Predictions of a model fitted to DFT for known or invented materials (not simulated directly)

When Ba2SrAu2 [P4/mbm] is calculated with ML-r2SCAN, the real dielectric function ε1(633 nm) is -8.5. When intermetallic Hg₃₅Pt₆Au₉ [Im3̄m] is calculated with ML-r2SCAN, the real dielectric function ε1(633 nm) is -10.6. When intermetallic TiTa₁₄Ru [Cm] is calculated with ML-r2SCAN, the real dielectric function ε1(633 nm) is -3.6. We ran ML-r2SCAN on intermetallic SrLa₄Pt₄ [I4/m] and found that its real dielectric function ε1(633 nm) is -7.2. When Y₃Rh₂Ge₄ (yttrium rhodium germanide) [C2/m] is calculated with ML-r2SCAN, the real dielectric function ε1(633 nm) is 2.4. We ran ML-r2SCAN on intermetallic Zr₂Ni₃Al [P6₃/mmc] and found that its real dielectric function ε1(633 nm) is -3.8. When MgGa14Al [Amm2] is calculated with ML-r2SCAN, the real dielectric function ε1(633 nm) is -50.0. When intermetallic MnCr₂In₆ [F4̄3m] is calculated with ML-r2SCAN, the real dielectric function ε1(633 nm) is -3.4. We ran ML-r2SCAN on intermetallic LaZrAl₁₀Ru₂ [R3m] and found that its real dielectric function ε1(633 nm) is 3.8. We ran ML-r2SCAN on Sc2PtAu [Pmc21] and found that its real dielectric function ε1(633 nm) is -1.9. When Rb₃ZrCu₆Po₃ [R3̄m] is calculated with ML-r2SCAN, the real dielectric function ε1(633 nm) is 9.0. We ran ML-r2SCAN on intermetallic ZrTa₅Ru₆ [P2/m] and found that its real dielectric function ε1(633 nm) is 10.4.